amorphous Sc51Hf31Ni18 oxide
functional: ML-r2SCAN+rVV10
remark: a learned potential made the glass
density: 6.2 g/cm³

amorphous tin zinc phosphorus oxide (Zn/(Sn+Zn+P) = 0.28, P/(Sn+Zn+P) = 0.13)
functional: ML-r2SCAN+rVV10
remark: a learned potential made the glass
density: 5.8 g/cm³

amorphous Hf49Bi26In25 oxide
functional: ML-r2SCAN+rVV10
remark: a learned potential made the glass
density: 8.6 g/cm³

amorphous Te-Si-As-P (31 at.% Si, 22 at.% As and 15 at.% P, balance Te)
functional: ML-r2SCAN+rVV10
remark: a learned potential made the glass
density: 4.1 g/cm³

amorphous Te-Ge-As-Zn (26 at.% Ge, 25 at.% As and 9 at.% Zn, balance Te)
functional: ML-r2SCAN+rVV10
remark: a learned potential made the glass
density: 5.3 g/cm³

amorphous hafnium silicon lanthanum oxide (Si/(Hf+Si+La) = 0.39, La/(Hf+Si+La) = 0.21)
functional: ML-r2SCAN+rVV10
remark: a learned potential made the glass
density: 6.0 g/cm³

amorphous TaWBON (14 at.% Ta, 11.8 at.% W, 6.1 at.% B, 44.9 at.% O and 23.1 at.% N)
functional: ML-r2SCAN+rVV10
remark: a learned potential made the glass
density: 7.3 g/cm³

amorphous N57Ni21Hf22
functional: ML-r2SCAN
remark: a learned potential made the glass
density: 8.5 g/cm³

amorphous Se-Sn-Ga (19 at.% Sn and 9 at.% Ga, balance Se)
functional: ML-r2SCAN+rVV10
remark: a learned potential made the glass
density: 4.8 g/cm³

amorphous zinc gallium tin oxide (Ga/(Zn+Ga+Sn) = 0.25, Sn/(Zn+Ga+Sn) = 0.13)
functional: ML-r2SCAN+rVV10
remark: a learned potential made the glass
density: 5.7 g/cm³

amorphous bismuth zinc oxide (Zn/(Bi+Zn) = 0.33)
functional: ML-r2SCAN+rVV10
remark: a learned potential made the glass
density: 7.8 g/cm³

amorphous tantalum bismuth lanthanum oxide (Bi/(Ta+Bi+La) = 0.41, La/(Ta+Bi+La) = 0.15)
functional: ML-r2SCAN+rVV10
remark: a learned potential made the glass
density: 8.1 g/cm³

amorphous Se-Ge-As (34 at.% Ge and 19 at.% As, balance Se)
functional: ML-r2SCAN+rVV10
remark: a learned potential made the glass
density: 4.6 g/cm³

amorphous silicon zirconium oxide (Si0.73Zr0.27O2)
functional: ML-r2SCAN+rVV10
remark: a learned potential made the glass
density: 2.9 g/cm³

amorphous Ge46Zn46W8 oxide
functional: ML-r2SCAN+rVV10
remark: a learned potential made the glass
density: 5.1 g/cm³

amorphous Mg oxynitride with 66% N
functional: ML-r2SCAN+rVV10
remark: a learned potential made the glass
density: 2.7 g/cm³

amorphous tin tungsten germanium oxide (W/(Sn+W+Ge) = 0.25, Ge/(Sn+W+Ge) = 0.14)
functional: ML-r2SCAN+rVV10
remark: a learned potential made the glass
density: 6.1 g/cm³

amorphous Zn78P22 oxide
functional: ML-r2SCAN+rVV10
remark: a learned potential made the glass
density: 4.7 g/cm³

amorphous HfTaON (21.5 at.% Hf, 13.2 at.% Ta, 43.7 at.% O and 21.5 at.% N)
functional: ML-r2SCAN+rVV10
remark: a learned potential made the glass
density: 9.6 g/cm³

amorphous gallium germanium lanthanum oxide (Ge/(Ga+Ge+La) = 0.39, La/(Ga+Ge+La) = 0.06)
functional: ML-r2SCAN+rVV10
remark: a learned potential made the glass
density: 4.9 g/cm³

amorphous Co-B (16 at.% B, balance Co)
functional: ML-r2SCAN
remark: a learned potential made the glass
density: 8.5 g/cm³

amorphous Ag40Se60
functional: ML-r2SCAN+rVV10
remark: a learned potential made the glass
density: 6.6 g/cm³

amorphous Fe-B-Hf (13 at.% B and 13 at.% Hf, balance Fe)
functional: ML-r2SCAN
remark: a learned potential made the glass
density: 9.0 g/cm³

amorphous zinc tungsten hafnium oxide (Zn0.79W0.17Hf0.04O1.38)
functional: ML-r2SCAN+rVV10
remark: a learned potential made the glass
density: 6.2 g/cm³